Machine-learning estimates, not calculations

Within estimated r2SCAN+rVV10, C2/m Nb6C5(021) on a Pm-3m TiIr3(111) substrate is found to have a work of interfacial separation of 4.13 J/m2.
Within estimated r2SCAN+rVV10, Fm-3m Pt(111) on a Pm-3m HoMg(100) substrate is found to have a work of interfacial separation of 4.75 J/m2.